Calculated results with some random noise added

gallium antimonide GaSb, Ru interstitial migration, neutral, unpaired electrons: 2
functional: approximate DFT (r2SCAN)
remark: The search reached its limit of time before it had tried every likely hop, so a lower path is likelier than usual
migration barrier for 3D diffusion: 0.73 eV

wurtzite BeO, Zr interstitial migration, +2 charge state
functional: approximate DFT (r2SCAN)
remark: If the spin changes on the way, to 2 unpaired electrons, the barrier in r2SCAN could be as low as 1.98 eV
migration energy in the (0 0 1) plane: 1.95 eV

β-Ga2O3 (space group C2/m, no. 12), C_O–N_O
functional: approximate hybrid DFT (HSE06)
binding energy Eb for EF at midgap (positive = bound): 2.6 eV

4H-SiC (space group P63mc), S on C's site next to a vacancy of C
functional: approximate hybrid DFT (HSE06)
binding energy Eb for S_C^{2+} + Va_C^{0} -> (S_C–Va_C)^{2+} (positive = bound): 1.15 eV

gallium nitride GaN, Cd_Ga–Ge_Ga
functional: approximate hybrid DFT (HSE06)
binding energy Eb for neutral pair from neutral constituents (positive = bound): 3.31 eV

MgO (space group Fm-3m), N on O's site next to Ti on Mg's site
functional: approximate hybrid DFT (HSE06)
binding energy Eb for neutral pair from neutral constituents (positive = bound): 3.56 eV

hafnium zirconium oxide HfZrO4 (space group Pc, no. 7), point defect Va_Zr, ordered alloy
functional: approximate hybrid DFT (HSE06)
remark: the host may rearrange around v_Zr(-1); v_Zr can rearrange into a lower defect
charge-state transition level (-/2-) referenced to the VBM: 1.74 eV

HfO2 (space group Pca21), F on O's site next to Y on Hf's site
functional: approximate hybrid DFT (HSE06)
charge-state transition level (0/2-) referenced to the VBM: 5.53 eV

aluminum nitride AlN, Be_Al–Zn_Al
functional: approximate hybrid DFT (HSE06)
binding energy Eb for neutral pair from neutral constituents (positive = bound): 0.71 eV

cubic In2O3, Si_In–Zn_In
functional: approximate hybrid DFT (HSE06)
binding energy Eb for Si_In^{+} + Zn_In^{0} -> (Si_In–Zn_In)^{+} (positive = bound): 0.66 eV

θ-Al2O3, Va_Al-mediated Zn_Al diffusion, -4 charge state
functional: approximate hybrid DFT (HSE06)
remark: The guest and the vacancy have formal charges of one sign, so they may repel, and be kept together only by the definition
migration barrier along [0 1 0]: 2.31 eV

β-Si3N4 (space group P63/m), vacancy of N next to a vacancy of Si
functional: approximate hybrid DFT (HSE06)
remark: v_Si can rearrange into a lower defect
binding energy Eb for Va_N^{+} + Va_Si^{2-} -> (Va_N–Va_Si)^{-} (positive = bound): 4 eV

indium gallium zinc oxide InGaZnO4 (space group P2/m, no. 10), Hf_In–F_i, ordered alloy
functional: approximate hybrid DFT (HSE06)
remark: the host may rearrange around Hf_In–F_i(+1); Hf_In–F_i can rearrange into a lower defect
charge-state transition level (+/0) referenced to the VBM: 0.96 eV

HfSiO4 (space group I41/amd, no. 141), B_Si–B_Si
functional: approximate hybrid DFT (HSE06)
binding energy Eb for EF at midgap (positive = bound): -0.05 eV

cubic Y2O3 (space group Ia-3), Zr on Y's site next to a vacancy of Y
functional: approximate hybrid DFT (HSE06)
binding energy Eb for Zr_Y^{+} + Va_Y^{3-} -> (Zr_Y–Va_Y)^{2-} (positive = bound): 0.69 eV

CuAu-type InGaAs2, Si_In–H_i, ordered alloy
functional: approximate hybrid DFT (HSE06)
binding energy Eb for neutral pair from neutral constituents (positive = bound): 0.39 eV

hcp Co, Va_Co-mediated Cu_Co diffusion
functional: approximate DFT (r2SCAN)
migration barrier for 3D diffusion: 0.79 eV

aluminum arsenide AlAs, Si_Al–H_i
functional: approximate hybrid DFT (HSE06)
binding energy Eb for Si_Al^{+} + H_i^{-} -> (Si_Al–H_i)^{0} (positive = bound): 0.29 eV

gallium arsenide GaAs, N_As–Va_Ga
functional: approximate hybrid DFT (HSE06)
remark: v_Ga can rearrange into a lower defect
binding energy Eb for neutral pair from neutral constituents (positive = bound): -0.25 eV

alpha-quartz SiO2 (space group P3221), As on Si's site next to Ga on Si's site
functional: approximate hybrid DFT (HSE06)
charge-state transition level (+/0) referenced to the VBM: 0.06 eV

YF3 (space group Pnma), Cr migration by the interstitial mechanism, orthorhombic, charge +3, unpaired electrons: 3
functional: approximate DFT (r2SCAN)
remark: The lowest form's or the saddle's largest moves, in the smaller cell and then in HSE06, add up to over 0.8 Å, so HSE06's value is less sure
migration barrier along [0 1 0]: 2.24 eV

BN (space group F-43m), Be on B's site next to C on N's site
functional: approximate hybrid DFT (HSE06)
charge-state transition level (-/2-) referenced to the VBM: 3.46 eV

2H-MoS2 (space group P63/mmc), N on S's site next to interstitial H
functional: approximate hybrid DFT (HSE06)
binding energy Eb for EF at midgap (positive = bound): 2.88 eV